triclinic Y$_{36}$CrMo$_{5}$O$_{72}$ (No. 2) / ML-r2SCAN / electron effective mass m*: 21.2 mₑ
K2PdCl4 (P4/mmm) / ML-r2SCAN and r2SCAN+rVV10 / low-frequency dielectric constant: 4.62
hexagonal Ta$_{3}$TiB$_{2}$ (No. 194), Ti diffusion via vacancies, path: the easiest / ML-r2SCAN on a learned potential's paths / activation barrier for hopping: 2.15 eV
orthorhombic NaPrSnSe$_{3}$(051) surface (No. 44), from the bulk band edges / ML-HSE06 (remark: 4f levels left out) / ionization potential (IP): 4.47 eV
orthorhombic Ag$_{2}$TiSnS$_{4}$ (No. 31) / ML-r2SCAN / α$_{V}$/3 at 300 K: 9.6 ppm/K
a-Al$_{0.8}$Zn$_{0.2}$O$_{1.4}$/Si / ML-r2SCAN with hybrid band edges (remark: a learned potential made the glass; this method failed a lab check) / electron injection barrier: 1.00 eV
rhombohedral La$_{2}$SnTe(10$\bar{1}$4) surface (No. 166) / ML-r2SCAN+rVV10 / work function φ: 3.72 eV
aluminum containing dissolved cadmium at 750 kelvin / ML-r2SCAN / intergranular segregation free energy: -0.37 eV
Cd2BiBr (Pna21) / ML-r2SCAN+rVV10 / electron effective mass m*: 0.118 mₑ
a-Ti$_{0.56}$Pb$_{0.44}$O$_{1.56}$ / ML-r2SCAN+rVV10 (remark: a learned potential made the glass) / ρ: 6.26 g/cm³
K$_{x}$Ag$_{1-x}$TaO$_{3}$ (x = 0.5)/LaGa$_{x}$Y$_{1-x}$O$_{3}$ (x = 0.5) heterojunction, strained to BaZrO$_{3}$ (001) / an ML model of a dielectric-dependent hybrid with spin–orbit coupling (remark: this method failed a lab check) / VBO (K$_{0.5}$Ag$_{0.5}$TaO$_{3}$ − LaGa$_{0.5}$Y$_{0.5}$O$_{3}$): 0.39 eV
tetragonal Cu$_{4}$CdZnGe$_{2}$S$_{8}$ (No. 111), Cu diffusion via vacancies, ion charge: 1, path: the easiest / ML-HSE06 on a learned potential's paths / activation barrier for hopping: 1.03 eV
triclinic Ga$_{4}$Sn$_{3}$O$_{12}$ (No. 1) / ML-r2SCAN / electron effective mass m*: 0.249 mₑ
GaSb/Al$_{x}$Ga$_{1-x}$As (x = 0.4375) heterojunction, strained to AlAs (110) / ML-HSE06 with spin–orbit coupling (remark: this method failed a lab check) / VBO (GaSb − Al$_{0.4375}$Ga$_{0.5625}$As): 1.44 eV
monoclinic Ba$_{4}$Ge$_{3}$O$_{10}$ (No. 13), Ge diffusion via vacancies, ion charge: 2, path: the easiest / ML-r2SCAN on a learned potential's paths / activation barrier for hopping: 1.53 eV
orthorhombic Sr$_{4}$Ho$_{6}$Hf$_{2}$Se$_{13}$ (No. 64) / ML-r2SCAN / plasma energy: 2.47 eV
rhombohedral CaAl$_{4}$Sb$_{4}$S(10$\bar{1}$1) surface (No. 160) / ML-RPBE / E$_{ad}$ of H using RPBE: 0.21 eV
monoclinic AgBi$_{2}$Se$_{3}$Cl (No. 11), N$_{Se}$, growth conditions giving the lowest defect formation energy / ML-r2SCAN+rVV10 with HSE06 band edges (remark: further charges may be stable) / formation energy for E$_{F}$ in the middle of the band gap: 3.07 eV
cubic Nb$_{2}$Ir$_{6}$B(111) surface (No. 225) / ML-r2SCAN / surface formation energy: 2.14 J m-2
Y$_{3}$Ge$_{4}$(001)/DyCl$_{3}$(001) interface / ML-r2SCAN+rVV10 with HSE06 band edges (remark: this method failed a lab check; 4f levels left out) / n-type Schottky barrier: 0.29 eV
hexagonal hafnium (No. 194), niobium dissolved at low concentration / ML-r2SCAN / heat of solution ΔH$_{sol}$ from the pure element: 0.64 eV
cubic Ni$_{6}$AgIn$_{5}$ (No. 215) / ML-r2SCAN / predicted E$_{g}$: 0.00 eV
monoclinic CrNb$_{4}$V$_{2}$SiO$_{20}$ (No. 3) / ML-r2SCAN, with HSE06's ε∞ / low-frequency dielectric constant: 30.4
orthorhombic AgZnInS$_{3}$ (No. 20) / ML-G0W0 with spin-orbit coupling / predicted E$_{g}$: 2.00 eV